Estimates for ideal, clean interfaces

Task: estimate the ML-r2SCAN+rVV10 result for P4/mbm Hf3Si2(110) on P63/mmc Hf(0001).
Answer: work per unit area to separate the interface into two free surfaces 4.03 J m-2

Task: estimate the ML-r2SCAN+rVV10 result for orthorhombic Gd3NbO7(100) with an orthorhombic YAlO3(100) overlayer.
Answer: work per unit area to separate the interface into two free surfaces 2.02 J m-2

Q: What does ML-r2SCAN+rVV10 give for P63/mmc WS2(0001) on R-3m Ca2Pt3O8(0001)?
A: The work per unit area to separate the interface into two free surfaces is 0.54 J m-2.

Task: estimate the ML-r2SCAN+rVV10 result for enargite-type Cu3PSe4(010) with a Mn5Si3-type Ti5Si3(0001) overlayer (remark: this method failed a lab check: work of separation).
Answer: work per unit area to separate the interface into two free surfaces 3.17 J m-2

Q: What does ML-r2SCAN+rVV10 give for orthorhombic LaRh(010) with an orthorhombic Y3Ge5(001) overlayer?
A: The work per unit area to separate the interface into two free surfaces is 1.98 J m-2.

Q: What does ML-r2SCAN+rVV10 give for Cmmm Ta5B6(010) on P-3m1 MgBr2(0001) (remark: this method failed a lab check: work of separation)?
A: The work per unit area to separate the interface into two free surfaces is 0.32 J m-2.

Task: estimate the ML-r2SCAN+rVV10 result for B2 NdZn(110) with a cubic RhSi(110) overlayer.
Answer: work per unit area to separate the interface into two free surfaces 2.83 J m-2

Task: estimate the ML-r2SCAN+rVV10 result for tetragonal SnF4(001) with a cubic ScAl3(111) overlayer (remark: this method failed a lab check: work of separation).
Answer: work per unit area to separate the interface into two free surfaces 1.71 J m-2

Task: estimate the ML-r2SCAN+rVV10 result for Fm-3m Pd(111) on Pm-3n W(110).
Answer: work per unit area to separate the interface into two free surfaces 5.28 J m-2

Task: estimate the ML-r2SCAN+rVV10 result for cubic PdCu3(110) with a tetragonal TiAl3(112) overlayer.
Answer: work per unit area to separate the interface into two free surfaces 3.73 J m-2

Task: estimate the ML-r2SCAN+rVV10 result for cubic CdSe(110) with an orthorhombic BaCeO3(001) overlayer.
Answer: work per unit area to separate the interface into two free surfaces 1.03 J m-2

Task: estimate the ML-r2SCAN+rVV10 result for rutile-type SiO2(100) with a Ba(110) overlayer (remark: this method failed a lab check: a work of adhesion's change between two substrates).
Answer: reversible work per unit area to separate the interface into two free surfaces 0.99 J m-2

Task: estimate the ML-r2SCAN+rVV10 result for orthorhombic GdAlO3(001) with an orthorhombic CaTi2O4(001) overlayer (remark: this method failed a lab check: work of separation).
Answer: work per unit area to separate the interface into two free surfaces 1.89 J m-2

Task: estimate the ML-r2SCAN+rVV10 result for hexagonal Re(0001) with a tetragonal TiGa3(112) overlayer.
Answer: work per unit area to separate the interface into two free surfaces 3.96 J m-2

Q: What does ML-r2SCAN+rVV10 give for P21/c NdCuS2(001) on P63/mmc GaS(0001)?
A: The work per unit area to separate the interface into two free surfaces is 0.25 J m-2.

Q: What does ML-r2SCAN+rVV10 give for rhombohedral RbNdO2(10-14) with an orthorhombic SrH2(100) overlayer?
A: The work per unit area to separate the interface into two free surfaces is 0.73 J m-2.

Task: estimate the ML-r2SCAN+rVV10 result for tetragonal TiAl3(112) with a tetragonal Zr2Si(101) overlayer.
Answer: work per unit area to separate the interface into two free surfaces 2.94 J m-2

Q: What does ML-r2SCAN+rVV10 give for body-centered cubic W(100) with a hexagonal Nb2GaC(0001) overlayer?
A: The work per unit area to separate the interface into two free surfaces is 5.31 J m-2.

Q: What does ML-r2SCAN+rVV10 give for cubic SrCl2(110) with a cubic Ge(110) overlayer?
A: The work per unit area to separate the interface into two free surfaces is 0.39 J m-2.

Task: estimate the ML-r2SCAN+rVV10 result for Im-3m Na(100) on Fd-3m MgRh2O4(100) (remark: this method failed a lab check: work of separation).
Answer: work per unit area to separate the interface into two free surfaces 3.06 J m-2

Task: estimate the ML-r2SCAN+rVV10 result for diamond-type C(001) with a Cr(110) overlayer (remark: this method failed its lab check).
Answer: reversible work per unit area to separate the interface into two free surfaces 3.88 J m-2

Q: What does ML-r2SCAN+rVV10 give for cubic RuTe2(100) with a rhombohedral Ni3Se2(10-11) overlayer (remark: this method failed a lab check: work of separation)?
A: The work per unit area to separate the interface into two free surfaces is 0.7 J m-2.

Q: What does ML-r2SCAN+rVV10 give for tetragonal Nb3B2(110) with a face-centered cubic Au(111) overlayer?
A: The work per unit area to separate the interface into two free surfaces is 4 J m-2.

Q: What does ML-r2SCAN+rVV10 give for orthorhombic KAuO2(001) with an antifluorite Rh2P(111) overlayer (remark: this method failed a lab check: work of separation)?
A: The work per unit area to separate the interface into two free surfaces is 0.43 J m-2.